ML estimates for real and hypothetical materials (not first-principles results)

According to ML-r2SCAN+rVV10, TiN(001) on a KCl(001) substrate (remark: this method failed a lab check) has a work of separation of 0.30 J/m².
According to ML-r2SCAN+rVV10, Ba(110) on a TaN-terminated tungsten carbide-structured TaN(10−11) substrate (remark: this method failed a lab check) has a work of separation of 1.73 J/m².
At the ML-r2SCAN+rVV10 level, Nb(110) on MoN(0001) (δ-MoN structure) (remark: this method failed a lab check) shows a work of separation of 5.33 J/m².
According to ML-r2SCAN+rVV10, Rh(111) on a NiSi(011) substrate (remark: this method failed a lab check) has a work of separation of 4.33 J/m².
At the ML-r2SCAN+rVV10 level, Cr(110) on a NiGe(111) substrate (remark: this method failed a lab check) shows a work of separation of 3.51 J/m².
At the ML-r2SCAN+rVV10 level, Pb(001) on a TiAl-terminated Ti3AlC(001) substrate (remark: this method failed a lab check) shows a work of separation of 1.55 J/m².
According to ML-r2SCAN+rVV10, Ta(110) on an Y2SiO5(−111) substrate (remark: this method failed a lab check) has a work of separation of 1.61 J/m².
According to ML-r2SCAN+rVV10, Cu(111) on a LaScO3(010) substrate (remark: this method failed a lab check) has a work of separation of 1.24 J/m².
At the ML-r2SCAN+rVV10 level, CuPd(110) on a LaAlO3(10−10) substrate (remark: this method failed a lab check) shows a work of separation of 1.17 J/m².
At the ML-r2SCAN+rVV10 level, CuPd(110) on a LiYF4(101) substrate (remark: this method failed a lab check) shows a work of separation of 0.49 J/m².
According to ML-r2SCAN+rVV10, Sc(0001) on a MoC(10−11) substrate (remark: this method failed a lab check) has a work of separation of 3.94 J/m².
According to ML-r2SCAN+rVV10, Be(0001) on a V-terminated VB2(0001) substrate (remark: this method failed a lab check) has a work of separation of 4.81 J/m².
According to ML-r2SCAN+rVV10, Tl(0001) on Li-ended LiAlO2(101) (γ-LiAlO2 structure) (remark: this method failed a lab check) has a work of separation of 0.39 J/m².
According to ML-r2SCAN+rVV10, RuAl(110) on a VSi-terminated V3Si(001) substrate (remark: this method failed a lab check) has a work of separation of 4.56 J/m².
At the ML-r2SCAN+rVV10 level, Ni(111) on a Ta2Si(101) substrate (remark: this method failed a lab check) shows a work of separation of 4.69 J/m².
At the ML-r2SCAN+rVV10 level, Rh(001) on a Ta2O5(110) substrate (remark: this method failed a lab check) shows a work of separation of 1.50 J/m².